Machine-learning estimates, not calculations

With ML-predicted r2SCAN+rVV10, we obtain for Fm-3m PaAs(100) on I41/amd Sn(110) a work of separation per unit area of 1.3 J m-2.

Calculations on Pm-3m ZrRh3(111) on Pnma IrSi(010) with ML-predicted r2SCAN+rVV10 yield a work of separation per unit area of 4.3 J m-2.

With ML-predicted r2SCAN+rVV10, we obtain for cubic Mo$_{3}$Si (100) on top of SiO$_{2}$ (001) (P4$_{1}$2$_{1}$2) (remark: this method failed a lab check: work of separation) a work of separation per unit area of 3 J m-2.

With ML-predicted r2SCAN+rVV10, we obtain for α-Al (100) on top of tetragonal Co$_{2}$B (101) a work of separation per unit area of 4.2 J m-2.

With ML-predicted r2SCAN+rVV10, we obtain for P63/mmc V2GaC(0001) on Pm-3m ScAl3(110) a work of separation per unit area of 3.8 J m-2.

With ML-predicted r2SCAN+rVV10, we obtain for hexagonal ScTe (10$\bar{1}$0) on top of cubic Fe (111) a work of separation per unit area of 2.1 J m-2.

Calculations on tetragonal CoPt (001) on top of orthorhombic Sr$_{3}$Sn$_{2}$O$_{7}$ (100) with ML-predicted r2SCAN+rVV10 (remark: this method failed a lab check: work of separation) yield a work of separation per unit area of 0.8 J m-2.

With ML-predicted r2SCAN+rVV10, we obtain for WC-type ZrTe (11$\bar{2}$0) on top of cubic Si (100) (remark: this method failed a lab check: work of separation) a work of separation per unit area of 2.1 J m-2.

Calculations on P4/mmm MnPd(001) on P63mc BeO(11-20) with ML-predicted r2SCAN+rVV10 (remark: this method failed a lab check: work of separation) yield a work of separation per unit area of 1.1 J m-2.

Calculations on cementite-type Cr$_{3}$C (001) on top of hexagonal ZrNi$_{3}$ (10$\bar{1}$1) with ML-predicted r2SCAN+rVV10 yield a work of separation per unit area of 5.4 J m-2.

With ML-predicted r2SCAN+rVV10, we obtain for tetragonal Ir$_{3}$Si (101) on top of tetragonal TiAl (001) a work of separation per unit area of 5.9 J m-2.

Calculations on a Ca (001)/SrSnO$_{3}$ (001) (orthorhombic perovskite structure) stack with ML-predicted r2SCAN+rVV10 (remark: this method failed a lab check: a work of adhesion's change between two substrates) yield an interface separation energy of 2.7 J m-2.